Sb_Ge in Ba2GeTe2Se2 (P2_1/m, monoclinic) was studied in ML-r2SCAN+rVV10 with HSE06 band edges (remark: further charges may be stable), where its acceptor ionization energy (0/-) equals 0.81 eV.
Within ML-r2SCAN with HSE06 band edges, Li on Ba's site in Ba3Sr4O7 (Immm) (remark: further charges may be stable) is found to have an acceptor ionization energy (0/-) of 0.63 eV.
Within ML-r2SCAN with HSE06 band edges, Ti_In in InHfTaO6 (P-31c, trigonal) (remark: further charges may be stable) is found to have an acceptor ionization energy (0/-) of 4.68 eV.
Ta_Hg in ordered Mg0.75Hg0.25S (P-43m, cubic) was studied in ML-r2SCAN with HSE06 band edges (remark: further charges may be stable), where its acceptor ionization energy (0/-) equals 3.18 eV.
Within ML-HSE06, F_i in HgAu2F8 (P2_1/c, monoclinic) (remark: further charges may be stable) is found to have an acceptor ionization energy (0/-) of 2.00 eV.
V_As in SnSi2As4 (P-42m, tetragonal) was studied in ML-DD-RSH-CAM (remark: further charges may be stable), where its acceptor ionization energy (0/-) equals 0.24 eV.
N_O in ZnMo2O7 (P2_1, monoclinic) was studied in ML-r2SCAN with HSE06 band edges (remark: further charges may be stable), where its acceptor ionization energy (0/-) equals 2.07 eV.
N_O in AgLaO2 (R-3m, rhombohedral) was studied in ML-HSE06 (remark: further charges may be stable), where its acceptor ionization energy (0/-) equals 1.74 eV.
Within ML-r2SCAN with HSE06 band edges, F vacancy in SrClF (P4/nmm) (remark: further charges may be stable) is found to have an acceptor ionization energy (0/-) of 6.86 eV.
Cl_S in anticotunnite sodium monosulfide was studied in ML-r2SCAN with HSE06 band edges (remark: further charges may be stable), where its acceptor ionization energy (0/-) equals 3.62 eV.
N_O in silicon(IV) oxide (SiO2) (P4_2/mnm, tetragonal) was studied in ML-HSE06 (remark: further charges may be stable), where its acceptor ionization energy (0/-) equals 2.62 eV.
V_K in KInP2S7 (C2, monoclinic) was studied in ML-HSE06 (remark: further charges may be stable), where its acceptor ionization energy (0/-) equals 0.42 eV.
Within ML-HSE06, V_Pd in SrPdF6 (R-3, rhombohedral) (remark: further charges may be stable) is found to have an acceptor ionization energy (0/-) of 2.40 eV.
H_i in lithium ditungstate (Li2W2O7) (P-1, triclinic) was studied in ML-HSE06 (remark: further charges may be stable), where its acceptor ionization energy (0/-) equals 4.75 eV.
P_Cr in chromic anhydride (CrO3) (P2_1/m, monoclinic) was studied in ML-r2SCAN+rVV10 with HSE06 band edges (remark: further charges may be stable), where its acceptor ionization energy (0/-) equals 2.16 eV.
Within ML-r2SCAN with HSE06 band edges, S_F in MgCuSF (P4/nmm, tetragonal) (remark: further charges may be stable) is found to have an acceptor ionization energy (0/-) of 0.25 eV.
Within ML-DD-RSH-CAM, Sn_In in Zn3In2Se6 (R3, rhombohedral) (remark: further charges may be stable) is found to have an acceptor ionization energy (0/-) of 2.17 eV.
Within ML-r2SCAN with HSE06 band edges, S_K in KNiPuS3 (Cmcm, orthorhombic) (remark: further charges may be stable) is found to have an acceptor ionization energy (0/-) of 0.64 eV.
Within ML-r2SCAN+rVV10 with HSE06 band edges, Li_Zn in Zn3BeTe4 (P-43m, cubic) (remark: further charges may be stable) is found to have an acceptor ionization energy (0/-) of 0.08 eV.
Si_P in iron tetraphosphide (FeP4) (P2_1/c, monoclinic) was studied in ML-r2SCAN with HSE06 band edges (remark: further charges may be stable), where its acceptor ionization energy (0/-) equals 0.73 eV.
Ag_Zn in ZnAl3ON3 (P1, triclinic) was studied in ML-DD-RSH-CAM (remark: further charges may be stable), where its acceptor ionization energy (0/-) equals 2.47 eV.
Within ML-HSE06, Cs vacancy in Cs7AsTe2 (P63/mmc) (remark: further charges may be stable) is found to have an acceptor ionization energy (0/-) of 0.41 eV.
Nb_Mo in molybdenum(IV) telluride (MoTe2) (P-6m2, hexagonal) was studied in ML-r2SCAN+rVV10 with HSE06 band edges (remark: further charges may be stable), where its acceptor ionization energy (0/-) equals 0.19 eV.
S on Na's site in Na2W3S4 (R-3) was studied in ML-r2SCAN+rVV10 with HSE06 band edges (remark: further charges may be stable), where its acceptor ionization energy (0/-) equals 0.75 eV.
Al_Si in ZnSiAsP (Cc, monoclinic) was studied in ML-r2SCAN with HSE06 band edges (remark: further charges may be stable), where its acceptor ionization energy (0/-) equals 0.02 eV.
Si_P in trilithium heptaphosphide (Li3P7) (P2_12_12_1, orthorhombic) was studied in ML-HSE06 (remark: further charges may be stable), where its acceptor ionization energy (0/-) equals 0.50 eV.
Te_Bi in silver bismuth ditelluride (AgBiTe2) (I-42d, tetragonal) was studied in ML-HSE06 (remark: further charges may be stable), where its acceptor ionization energy (0/-) equals 0.49 eV.
Within ML-DD-RSH-CAM, V on Ta's site in LuTaO4 (P2/c) (remark: further charges may be stable) is found to have an acceptor ionization energy (0/-) of 3.38 eV.
Sn on In's site in In2Se3 (Cc) was studied in ML-HSE06 (remark: further charges may be stable), where its acceptor ionization energy (0/-) equals 1.37 eV.
Ti on Nb's site in MgNb2O6 (Pbcn) was studied in ML-r2SCAN with HSE06 band edges (remark: further charges may be stable), where its acceptor ionization energy (0/-) equals 1.20 eV.
Mn on Al's site in AuAlTe2 (Ibam) was studied in ML-HSE06 (remark: further charges may be stable), where its acceptor ionization energy (0/-) equals 0.18 eV.
Within ML-r2SCAN+rVV10 with HSE06 band edges, Li_Mg in Ca5MgTe6 (C2/m, monoclinic) (remark: further charges may be stable) is found to have an acceptor ionization energy (0/-) of 0.04 eV.